Here, Be3Sb1.99Te0.01 has an ML-estimated Debye temperature Θ_D of 424 K.
CuPdF₆'s ML-estimated formation enthalpy is -1.49 eV/atom.
orthorhombic CsC₃O₃ [Fddd, No. 70] possesses an ML-estimated energy gap of 2.1 eV.
Take the ML-estimated elastic constant C11 of V₇Sn to be 303 GPa.
Inset: Sr(HS)₂; ML-estimated total thermal conductivity = 4.36 W m⁻¹ K⁻¹.
FeBi3's room-temperature ML-estimated polycrystalline bulk modulus is 30 gigapascals.
SmYbO₄ is characterized by an ML-estimated static dielectric constant of 12.
Typical ML-estimated thermal conductivity of VIn₃O₇: 2.2 W/(m K)